NaCl-type LaBi(100) grown on scheelite-type HfGeO4(001) by ML-r2SCAN+rVV10 (remark: this method failed a lab check) → work of separation 0.9 J/m²
BaSr3Pd (Pmn21), (010) surface by an ML model of the study of adsorption in HSE06+D4 (starting from r2SCAN's structures) → adsorption energy of F by HSE06+D4 -3.1 eV
AlPON2 (C2/c, no. 15) by ML-DFT-r2SCAN → hole mass 1.4 m_e
aluminum titanium oxide Al2Ti5O13 (Cmcm, no. 63) by ML-GW (G0W0 from r2SCAN) → predicted band gap 4.3 eV
amorphous Hf39Zr31La30 oxynitride with 22% N by ML-DFT-r2SCAN (remark: a learned potential made the glass) → static dielectric constant 24
zirconium tungsten germanide Zr5WGe4 (P4/m, no. 83) by ML-DFT-r2SCAN → plasma frequency 2.9 eV
1L-α-In2Se3 (octahedral In down) on a TiN(100) electrode by ML-r2SCAN+rVV10 with HSE06 band edges (remark: this method failed a lab check) → electron barrier -0.6 eV
rhombohedral TlErS2(0001) grown on monoclinic LuTaO4(010) by ML-r2SCAN+rVV10 (remark: this method failed a lab check) → work of separation 0.2 J/m²
Bi(0001) on PbWO4(001) (scheelite structure) by ML-r2SCAN+rVV10 with HSE06 band edges → electron barrier 1.1 eV
PbB2O4 (Pccn), (100) surface by ML-DFT-r2SCAN → ionization potential 5.5 eV
1L-α-In2Se3 (octahedral In down) on an IrO2(110) electrode by ML-r2SCAN+rVV10 with HSE06 band edges (remark: this method failed a lab check) → electron barrier 0.1 eV
Zr on amorphous Al2O3 by ML-DFT-r2SCAN (remark: a learned potential made the glass; this method failed a lab check) → effective work function 3.7 eV
AsTe (Cm, no. 8) by ML-r2SCAN and r2SCAN+rVV10 → static dielectric constant 23
Hf2Zn3Ga2SnN8 (I-42m, no. 121) by ML-DFT-r2SCAN → mean lattice thermal conductivity with one isotope of each element at 300 K by the Boltzmann equation in r2SCAN 39 W/(m K)
silver zinc aluminum selenide Ag2ZnAl2Se5 (Cm, no. 8) by ML-DFT-r2SCAN → mean lattice thermal conductivity with one isotope of each element at 300 K by the Boltzmann equation in r2SCAN 1.3 W/(m K)
bilayer Mg(OH)2 by ML-r2SCAN+rVV10 (remark: this method failed a lab check) → work of separation 0.55 J/m²
melt-quenched amorphous Al14As20Ge27S39 by ML-DFT-HSE06 (remark: a learned potential made the glass) → predicted gap without tail states 2.2 eV
GeSi (F-43m), (211) surface by an ML model of the study of adsorption in HSE06 (starting from r2SCAN's structures) → adsorption energy of CO by HSE06 -0.9 eV
Co2AlSn (Fm-3m), (210) surface by ML-DFT-r2SCAN → adsorption energy of NH3 by r2SCAN -0.9 eV
YMg3AsP2 (R3m), As vacancy by ML-DD-RSH-CAM (remark: further charges may be stable) → transition level above valence band (0/-1) 1.8 eV
silver gallium tin selenide AgGaSnSe4 (I-4, no. 82) by ML-r2SCANh (remark: without LO-TO splitting) → highest zone-center phonon 253 cm-1
a-Ge0.7Ta0.3O2.15–Si interface by ML-r2SCAN with hybrid band edges (remark: a learned potential made the glass; this method failed a lab check) → electron barrier 0.9 eV
tungsten molybdenum nitride WMo2N3 (C2/m, no. 12), (51-1) surface by ML-DFT-r2SCAN → surface energy 2.2 J/m2
BeSiAsN (I212121), Be vacancy by ML-r2SCAN with HSE06 band edges (remark: further charges may be stable) → transition level above valence band (0/-1) 0.4 eV